Surrogate-model predictions

1. Fm-3m PtIn2(110) on Cmc21 BaZnF4(110): ML-r2SCAN+rVV10 (remark: this method failed a lab check: work of separation) work of separation 0.68 J/m²
2. cubic ScSb(100) covered by hexagonal TaB2(10-12): ML-r2SCAN+rVV10 work of separation 2.08 J/m²